Surrogate-model predictions for real and hypothetical materials.

[ML-r2SCAN+rVV10] Si–Mg–La–Al–O–N glass (15.9 at.% Si, 11 at.% Mg, 10.6 at.% La, 6.6 at.% Al, 30.8 at.% O and 25.2 at.% N) (remark: a learned potential made the glass): ΔEf = -2.3 eV atom⁻¹
[ML-r²SCAN] TaSiB glass (atomic ratio Ta:Si:B = 22:23:55) (remark: a learned potential made the glass): ΔEf = 0.0 eV atom⁻¹